# Properties predicted by machine learning for known or invented materials

When iron(110) on aluminum phosphate (10−12) is calculated with ML-r2SCAN+rVV10 with HSE06 band edges, the n-type SBH is 2.9 eV. We ran ML-r2SCAN+rVV10 with HSE06 band edges on antimony(0001) on BaO-terminated barium stannate (001) and found that its n-type SBH is 0.6 eV. When bismuth(0001) on BaO-terminated barium zirconate (001) is calculated with ML-r2SCAN+rVV10 with HSE06 band edges, the n-type SBH is 2.8 eV. We ran ML-r2SCAN+rVV10 with HSE06 band edges on Cu3Au(111) on baddeleyite-type hafnium oxide (111) and found that its n-type SBH is 1.9 eV. We ran ML-r2SCAN+rVV10 with HSE06 band edges on CuAu(101) on barium tungstate (101) and found that its n-type SBH is 3.1 eV. We ran ML-r2SCAN+rVV10 with HSE06 band edges on ruthenium(0001) on tin dioxide (100) and found that its n-type SBH is 0.1 eV. We ran ML-r2SCAN+rVV10 with HSE06 band edges on tin(100) on baddeleyite-type zirconia(001) and found that its n-type SBH is 1.2 eV. When aluminum(001) on strontium molybdate (112) is calculated with ML-r2SCAN+rVV10 with HSE06 band edges, the n-type SBH is 0.6 eV. We ran ML-r2SCAN+rVV10 with HSE06 band edges on CuPd(110) on GeO2(0001) (quartz structure) and found that its n-type SBH is 0.5 eV. We ran ML-r2SCAN+rVV10 with HSE06 band edges on gold(001) on Zr-terminated calcium zirconate (010) and found that its n-type SBH is 2.8 eV. We ran ML-r2SCAN+rVV10 with HSE06 band edges on Re(0001) on SrF2(111) (fluorite structure) and found that its n-type SBH is 3.4 eV. When sodium(110) on TiO2-terminated strontium titanate (001) is calculated with ML-r2SCAN+rVV10 with HSE06 band edges, the n-type SBH is -0.2 eV. We ran ML-r2SCAN+rVV10 with HSE06 band edges on vanadium(110) on molybdenum trioxide (100) and found that its n-type SBH is 0.3 eV. We ran ML-r2SCAN+rVV10 with HSE06 band edges on Bi(0001) on LaAlO3(10−14) (rhombohedral perovskite structure) and found that its n-type SBH is 1.8 eV. We ran ML-r2SCAN+rVV10 with HSE06 band edges on CuPd(110) on bismuth oxide (−101) and found that its n-type SBH is 1.7 eV. When osmium(0001) on copper aluminum oxide (01−12) is calculated with ML-r2SCAN+rVV10 with HSE06 band edges, the n-type SBH is 2.0 eV. We ran ML-r2SCAN+rVV10 with HSE06 band edges on osmium(0001) on barium fluoride (111) and found that its n-type SBH is 3.7 eV. We ran ML-r2SCAN+rVV10 with HSE06 band edges on CuAu(101) on lithium tantalate (10−10) and found that its n-type SBH is 1.7 eV. When vanadium(110) on lanthanum oxide (0001) is calculated with ML-r2SCAN+rVV10 with HSE06 band edges, the n-type SBH is 0.9 eV. When Co(0001) on Na2O(111) (antifluorite structure) is calculated with ML-r2SCAN+rVV10 with HSE06 band edges, the n-type SBH is 2.5 eV. We ran ML-r2SCAN+rVV10 with HSE06 band edges on cobalt(0001) on diamond-type carbon(001) and found that its n-type SBH is 4.4 eV. When Ag(001) on B2O3(01−11) (trigonal boria structure) is calculated with ML-r2SCAN+rVV10 with HSE06 band edges, the n-type SBH is 2.7 eV. We ran ML-r2SCAN+rVV10 with HSE06 band edges on CoAl(110) on LaInO3(010) (orthorhombic perovskite structure) and found that its n-type SBH is 1.5 eV. We ran ML-r2SCAN+rVV10 with HSE06 band edges on lithium(110) on lead tungstate (101) and found that its n-type SBH is 0.8 eV.